These calculated values have been blurred a little, so none is exact.

The table lists the approximate hybrid DFT (HSE06) trap level Et − Ev (-1/0) for Ti_Al-Hᵢ in AlN as about 4.36 eV.
If you need the ΔEv (Zn₀.₈₇₅Cd₀.₁₂₅S₀.₆₂₅Te₀.₃₇₅ relative to Hg₀.₂₅Zn₀.₇₅S₀.₆₂₅Se₀.₃₇₅) for the interface of Zn₀.₈₇₅Cd₀.₁₂₅S₀.₆₂₅Te₀.₃₇₅ with Hg₀.₂₅Zn₀.₇₅S₀.₆₂₅Se₀.₃₇₅ grown on GaAs(001), approximate HSE06 + spin-orbit coupling gives about 0.43 eV.
Applied to Al_Zn-V_Ga in InGaZnO₄ (#10, an ordered alloy) (remark: the host may rearrange around Al_Zn–v_Ga(+1); Al_Zn–v_Ga(-2) can rearrange into a lower defect; Al_Zn–v_Ga can rearrange into a lower defect), approximate DFT (r2SCAN) gives the trap level Et − Ev (-2/+1) as 0.8 eV.
The value we adopt for the approximate DFT (r2SCAN) energy of the lowest-lying structure found with net charge -2 and pair distance 5.87 Å, referenced to the closest pair of Be_Ga-Zn_Ga in CuAu-I ordered InGaAs₂ (an ordered alloy) is about -0.3 eV.
If you need the binding energy of the complex for neutral pair from neutral constituents (isolated defects minus complex) for Ge_C-Mg_C in cubic diamond (C), approximate hybrid DFT (HSE06) gives about 2.61 eV.
In the case of the InP(111)B (F4̄3m)/V₂MoO₈(010) (Cmm2) interface, the ΔEc (InP relative to V₂MoO₈) from approximate r2SCAN+rVV10 with HSE06 band edges is 0.93 eV.
At the approximate hybrid DFT (HSE06) level, the maximum saddle-point energy of jumps in which the solute moves for S migration by the vacancy mechanism in SrTiO3 (I4/mcm, tetragonal, on O's site, paired with a vacancy of O, charge +2) is 0.30 eV.
What does approximate hybrid DFT (HSE06) give for the metastable trap depth Ec − Et (+3/+4) of V_O-V_O in InGaZnO₄ (#10, an ordered alloy) (remark: v_O–v_O(+4) may not be converged)? 0.85 eV.
System: the Si/Si₀.₇₅Ge₀.₂₅(001) heterostructure with Te replacing an interfacial Ge or Si atom (0.83×10¹⁴ per cm²) (remark: the alloy is an ordered stand-in); functional: approximate DFT (r2SCAN); interfacial segregation energy relative to bulk Si₀.₇₅Ge₀.₂₅: about 0.06 eV.
The trap level Et − Ev (+1/+3) for F_O-V_O in wurtzite BeO, according to approximate DFT (r2SCAN), is 2.78 eV.
